Machine-learning estimates, not calculations

Formula & Symmetry & System & Method & Remark & Result \\
\hline
4H-SiC & - & complex of interstitial carbon and a titanium atom occupying a silicon lattice site & surrogate HSE06 & - & E$_{bind}$ (> 0 is attractive) for Ti$_{Si}^{0}$ + C$_{i}^{-2}$ → (Ti$_{Si}$–C$_{i}$)$^{-2}$ 1.52 eV \\
monoclinic ordered Hf$_{0.5}$Zr$_{0.5}$O$_2$ & Pc & complex of an yttrium atom occupying a zirconium lattice site and a titanium atom occupying a zirconium lattice site, chemically ordered alloy & ML-estimated HSE06 & - & E$_{bind}$ (> 0 is attractive) for Fermi level at the host's own trapped hole's level 0.16 eV \\
monoclinic ZrO$_2$ & - & complex of a lithium interstitial defect and a titanium atom occupying a zirconium lattice site & ML-estimated HSE06 & - & E$_{bind}$ (> 0 is attractive) for Ti$_{Zr}^{-1}$ + Li$_{i}^{+1}$ → (Ti$_{Zr}$–Li$_{i}$)$^{0}$ 0.68 eV \\
cubic AlAs & - & complex of an aluminum-on-arsenic antisite defect and a silver atom occupying an aluminum lattice site & surrogate HSE06 & shallow levels aren't counted & charge-state transition level (+1/+2) referenced to the VBM 0.27 eV \\
monoclinic HfO$_2$ & - & complex of a vanadium interstitial defect and an aluminum atom occupying a hafnium lattice site & ML-HSE06 & - & E$_{bind}$ (> 0 is attractive) for neutral defects 4.22 eV \\
orthorhombic N2 O1 Si2 & Cmc2$_1$ & complex of a sodium atom occupying a silicon lattice site and a magnesium atom occupying a silicon lattice site & ML-predicted HSE06 & - & E$_{bind}$ (> 0 is attractive) for Mg$_{Si}^{-1}$ + Na$_{Si}^{-1}$ → (Mg$_{Si}$–Na$_{Si}$)$^{-2}$ 0.77 eV \\
rutile GeO2 & P42/mnm & vacancy of Ge next to interstitial K & surrogate HSE06 & - & E$_{bind}$ (> 0 is attractive) for v$_{Ge}^{-1}$ + K$_{i}^{+1}$ → (v$_{Ge}$–K$_{i}$)$^{0}$ 2.2 eV \\
Al2O3 & R-3c & Ta migration by the interstitial mechanism, corundum, charge +1 & ML-estimated r2SCAN & - & migration barrier 2.78 eV \\
wurtzite AlN & P63mc & O on N's site next to P on N's site & ML-estimated HSE06 & - & E$_{bind}$ (> 0 is attractive) for O$_{N}^{+1}$ + P$_{N}^{0}$ → (O$_{N}$–P$_{N}$)$^{+1}$ 0.07 eV \\
cubic diamond (C) & - & complex of interstitial carbon and substitutional yttrium & ML-predicted HSE06 & shallow levels aren't counted & charge-state transition level (0/+1) referenced to the VBM 1.95 eV \\
zinc blende ZnTe & - & tantalum interstitial migration, 2+ charge state & ML-predicted r2SCAN & - & migration barrier 1.62 eV \\
fluorite CeO$_2$ & - & complex of a fluorine interstitial defect and a gallium atom occupying a cerium lattice site & estimated HSE06 & shallow levels aren't counted & charge-state transition level (0/+1) referenced to the VBM 0.59 eV \\
HfSiO4 & I41/amd & S migration by the vacancy mechanism, zircon-type, on O's site, paired with a vacancy of O, charge -2 & ML-estimated r2SCAN & - & migration barrier 4.43 eV \\
quartz (SiO$_2$) & P3$_2$21 & complex of a potassium interstitial defect and a calcium atom occupying a silicon lattice site & ML-estimated HSE06 & - & E$_{bind}$ (> 0 is attractive) for neutral defects 7.11 eV \\
InGaAs2 & P-4m2 & H migration by the interstitial mechanism, ordered zinc-blende, charge -1 & ML-predicted HSE06 & - & migration barrier 0.81 eV \\
bixbyite In$_2$O$_3$ & - & complex of a cobalt interstitial defect and a silicon atom occupying an indium lattice site & ML-estimated HSE06 & shallow levels aren't counted & charge-state transition level (+3/+4) referenced to the VBM 0.62 eV \\
diamond cubic Si & Fd-3m & Zn on Si's site next to interstitial Cl & estimated HSE06 & - & E$_{bind}$ (> 0 is attractive) for E$_F$ at the VBM 1.23 eV \\
zinc blende ZnS & F-43m & complex of a cobalt interstitial defect and a magnesium atom occupying a zinc lattice site & ML-HSE06 & - & E$_{bind}$ (> 0 is attractive) for Mg$_{Zn}^{0}$ + Co$_{i}^{+2}$ → (Mg$_{Zn}$–Co$_{i}$)$^{+2}$ 0.1 eV \\
hexagonal La$_2$O$_3$ & - & complex of a nitrogen interstitial defect and a nitrogen atom occupying an oxygen lattice site & ML-HSE06 & shallow levels aren't counted & charge-state transition level (-2/0) referenced to the VBM 3.12 eV \\
cubic CaF$_2$ & - & complex of a missing calcium atom and a potassium atom occupying a calcium lattice site & ML-estimated HSE06 & - & E$_{bind}$ (> 0 is attractive) for K$_{Ca}^{-1}$ + v$_{Ca}^{-2}$ → (K$_{Ca}$–v$_{Ca}$)$^{-3}$ -0.47 eV \\
hexagonal BN & - & complex of a carbon interstitial defect and a scandium atom occupying a boron lattice site & ML-predicted HSE06 & - & E$_{bind}$ (> 0 is attractive) for Sc$_{B}^{0}$ + C$_{i}^{0}$ → (Sc$_{B}$–C$_{i}$)$^{0}$ 1.17 eV \\
wurtzite GaN & - & complex of a titanium atom occupying a gallium lattice site and an aluminum atom occupying a gallium lattice site & estimated HSE06 & shallow levels aren't counted & charge-state transition level (0/+1) referenced to the VBM 2.85 eV \\
monoclinic Ga1 In1 O4 Zn1 & P2/m & complex of a zinc-on-gallium antisite defect and a hafnium atom occupying a gallium lattice site, chemically ordered alloy & ML-estimated HSE06 & - & E$_{bind}$ (> 0 is attractive) for Hf$_{Ga}^{+1}$ + Zn$_{Ga}^{0}$ → (Hf$_{Ga}$–Zn$_{Ga}$)$^{+1}$ 0.16 eV \\
wurtzite ZnO & - & iodine interstitial migration, 1+ charge state & surrogate r2SCAN & - & migration barrier 0.7 eV \\
fcc Pt & - & platinum-vacancy-assisted migration of platinum-site indium & surrogate r2SCAN & - & migration barrier 1.53 eV \\
cubic Y$_2$O$_3$ & - & complex of interstitial oxygen and a tungsten atom occupying an yttrium lattice site & ML-estimated HSE06 & - & E$_{bind}$ (> 0 is attractive) for W$_{Y}^{+1}$ + O$_{i}^{-2}$ → (W$_{Y}$–O$_{i}$)$^{-1}$ 0.87 eV \\
rhombohedral YOF & - & vanadium interstitial migration, 3+ charge state & ML-r2SCAN & - & migration barrier 1.66 eV \\
zinc blende GaSb & - & gallium-vacancy-assisted migration of gallium-site phosphorus, neutral charge state & surrogate r2SCAN & - & migration barrier 1.87 eV \\
rutile SnO2 & P42/mnm & Ca on Sn's site next to interstitial C & ML-estimated HSE06 & - & E$_{bind}$ (> 0 is attractive) for Ca$_{Sn}^{-2}$ + C$_{i}^{+4}$ → (Ca$_{Sn}$–C$_{i}$)$^{+2}$ 4.5 eV \\
zinc-blende SiGe & F-43m & I on Si's site next to Sb on Si's site, an ordered alloy & surrogate HSE06 & shallow levels aren't counted & charge-state transition level (0/+1) referenced to the VBM 0.79 eV \\
cubic Mg1 O1 & Fm-3m & complex of a sodium interstitial defect and a carbon atom occupying a magnesium lattice site & ML-predicted HSE06 & - & E$_{bind}$ (> 0 is attractive) for neutral defects 2.36 eV \\
zinc-blende GaAs & F-43m & C on As's site next to W on Ga's site & ML-predicted HSE06 & shallow levels aren't counted & charge-state transition level (+1/+2) referenced to the VBM 0.46 eV \\